Predictions of a model fitted to DFT for materials that may not exist (not calculations):

At the ML-r²SCAN+rVV10 level, KAlSb (C2/m) shows a total magnetic moment per atom of 0.000 Bohr magnetons per atom.

At the ML-r2SCAN level, ZrPd$_4$In$_3$ (P4/mmm, No. 123) shows a stiffness matrix element C$_{11}$ of 204 GPa.

According to ML-r²SCAN with HSE06 band edges, Ba on Sn's site in BaMgSn2Se6 (P-62m) (in the growth that favours it most) (remark: further charges may be stable) has a ΔE$_f$(q = +2) with the Fermi energy at the VBM of 1.81 eV.

At the ML-r²SCAN+U and PBEsol+U level, Sr$_3$Sn$_2$O$_7$ (I4/mmm, No. 139) shows a highest LO frequency of the IR-active modes of 753 cm-1.

According to ML-HSE06 with spin–orbit coupling, the Ge$_{0.9375}$Si$_{0.0625}$–AlP$_{0.5625}$As$_{0.4375}$ heterointerface, pseudomorphic on Si$_{0.40625}$Ge$_{0.59375}$(001) has an estimated band gap of AlAs$_{0.4375}$P$_{0.5625}$ of 1.89 eV.

According to ML-HSE06 with spin–orbit coupling, the Ga$_{0.6875}$In$_{0.3125}$As–Ga$_{0.625}$Al$_{0.375}$P heterointerface, pseudomorphic on AlAs$_{0.8125}$P$_{0.1875}$(001) has an estimated band gap of Al$_{0.375}$Ga$_{0.625}$P of 1.81 eV.

According to ML-r2SCAN, CaLaNiN$_2$ (I4mm, No. 107) has a N(E$_F$) of 0.279 per eV per atom.

According to ML-r2SCAN, RbSc(TeO$_3$)$_2$ (P6$_3$mc, No. 186) has a highest longitudinal piezoelectric constant e of 0.74 C/m2.

At the ML-r²SCAN+rVV10 and r²SCAN level, KYGeS4 (P2_1) shows a peak electromechanical coupling k² of the shear thickness mode of 0.8 %.

According to ML-r2SCAN, Rb$_2$TiPt$_6$O$_{15}$ (R$\bar{3}$m, No. 166) has an effective mass of holes in the c direction of 11.2 m₀.

According to ML-r2SCAN, Ba2SrSc3H3N6 (P-1) has a crystallographic density D$_x$ of 4.32 g/cm3.

At the ML-r2SCAN level, Mn$_2$WO$_4$ (C2/c, No. 15) shows an α$_e$ of 1.95.